Estimated by a model fitted to DFT

At the estimated r²SCAN+rVV10 level, a hexagonal MgMoN2(0001)/hexagonal Si3N4(10-10) stack shows a work of separation of 3.4 J/m2.

At the estimated r²SCAN+rVV10 level, a tetragonal Nb3Si(100)/hexagonal Nb5N6(10-10) stack shows a work of separation of 4.5 J/m2.

At the estimated r²SCAN+rVV10 level, an orthorhombic ZrGe2(001)/cubic Cu3NbS4(100) stack (remark: this method failed a lab check: work of separation) shows a work of separation of 1.3 J/m2.

According to estimated r²SCAN+rVV10, I4/mcm Ta2B(211) on Pm-3m ScAl3(100) has a work of separation of 3.5 J/m2.

According to estimated r²SCAN+rVV10, a hexagonal YB2(11-20)/cubic ZnGa2O4(100) stack (remark: this method failed a lab check: work of separation) has a work of separation of 3.5 J/m2.

At the estimated r²SCAN+rVV10 level, a tetragonal Ta5Ge3(110)/hexagonal MnSb(10-10) stack shows a work of separation of 2.6 J/m2.

According to estimated r²SCAN+rVV10, a cubic Cr(100)/rhombohedral RbSmSe2(10-11) stack (remark: this method failed a lab check: work of separation) has a work of separation of 0.8 J/m2.

According to estimated r²SCAN+rVV10, a tetragonal FeNi(001)/cubic K2O(111) stack (remark: this method failed a lab check: work of separation) has a work of separation of 0.5 J/m2.